Learned estimates of DFT results for real and hypothetical materials (not first-principles results).

Vanadium vacancy migration in PRuV [P-62m] (path: the easiest) was studied in ML-r²SCAN on a learned potential's paths, where its migration barrier equals 2.42 eV.
Within an ML model of a learned potential, a-Si21.1Y7.5La7.2O64.2 is found to have a density of 3.80 g/cm³.